To the reader: each result here is what a machine-learned model estimates the named functional would give, not a calculation or measurement. Some random noise has been added.

Our surrogate r²SCAN estimate of the segregation energy (minimum dopant energy over interface sites minus its energy within the semiconductor) for the YCu₂/Si(111) heterointerface hosting a single Nb interstitial (remark: an idealized interface) is -1.9 eV.
Using surrogate r²SCAN, we find that the segregation energy per dopant atom for the Ni₃Ge/Si(110) heterointerface hosting a single Mn interstitial (remark: an idealized interface) is -2.67 eV.
When the Hf_i defect at the interface between Ti₅Si₃ and Ge(001) (remark: an idealized interface) is treated with surrogate r²SCAN, the segregation energy (best interface site versus semiconductor bulk, negative values favour pile-up) is -2.51 eV.
[surrogate r²SCAN] The segregation energy (negative when the best interface site is more stable than a site inside the semiconductor) for Ga at a site normally held by Si at the junction of TiPt₈ and Si(110) (remark: an idealized interface) is about -0.94 eV.
The table lists the surrogate r²SCAN segregation energy (minimum dopant energy over interface sites minus its energy within the semiconductor) for the Mo_i defect placed at the TiCu₂Al-on-SiGe(110) interface (remark: an idealized interface) as -2.3 eV.
Turning to the Zr_i defect at the boundary between Si(110) and a film of VN (rock salt) (remark: an idealized interface), the surrogate r²SCAN dopant segregation energy (best interface site relative to the semiconductor interior, negative if the interface is preferred) amounts to -2.5 eV.
The surrogate r²SCAN result for the segregation energy (negative when the best interface site is more stable than a site inside the semiconductor) of an extra vanadium atom between lattice sites sitting between the Y film and the Si(110) surface (remark: an idealized interface) is -2.80 eV.
